Learned estimates of DFT results for materials that may not exist:

* (112) tetragonal Al$_{7}$As$_{2}$Bi$_{7}$Co surface (P4/mmm): ML-RPBE work function 4.1 eV